Formula  Symmetry  Case  Functional  Remark  Result
cubic Cr (100) on tetragonal ScVO4 (101)  -  -  ML-r²SCAN+rVV10 with HSE06 band edges  this method failed a lab check  electron barrier height 0.35 eV
EuIn31As31S  R3m  (11-20) surface  ML-r²SCAN+rVV10  -  surface energy γ 0.69 J/m^2
non-crystalline Hf28Zr3.3Si2O66.7  -  -  ML-r2SCAN  a learned potential made the glass  εs 18.6
PdSn3 on AlN(10-10)  -  -  ML-r2SCAN  -  interfacial energy 1.90 J/m^2
triclinic Mg2B2O5  -  N substitutional on O (NO)  ML-HSE06  further charges may be stable  (−1/0) thermodynamic transition level above the valence band edge 2.63 eV
monoclinic Zn2Te3O8  C2/c  As substitutional on Te (AsTe)  ML-r²SCAN with HSE06 band edges  further charges may be stable  (−1/0) thermodynamic transition level above the valence band edge 1.55 eV
tetragonal Y3NbCu3MoAu9  P4/mmm  -  ML-r2SCAN  -  E_form -0.39 eV/atom
2L-CuTe  -  -  ML-r²SCAN+rVV10  this method failed a lab check  work of separation 0.344 J/m^2
orthorhombic LiSnPS  Pca21  -  ML-r2SCAN  -  static dielectric constant 9.1
tetragonal K2NiWO2(PO4)2  P41212  -  ML-r²SCAN+U  -  modulus of rigidity (G) 46.7 GPa
orthorhombic K4Mn2Pb3Br14  Pmmm  -  ML-HSE06  -  predicted band gap Eg 3.40 eV
Pt2Ga3–c-BN (001) interface  -  -  ML-r2SCAN  -  interfacial energy 4.42 J/m^2
monoclinic Hf2TaGa16  Cm  -  ML-r2SCAN  -  free-carrier plasma frequency 3.79 eV
non-crystalline Mg37.5La10O52.5  -  -  ML-r²SCAN+rVV10  a learned potential made the glass  modulus of elasticity in tension 106 GPa
BaSi on AlGaAs2(001)  -  -  ML-r2SCAN  -  interfacial energy -0.60 J/m^2
cubic ordered Cd0.25Zn0.75S  P-43m  Rh substitutional on S (RhS)  ML-HSE06  further charges may be stable  (−1/0) thermodynamic transition level above the valence band edge 1.69 eV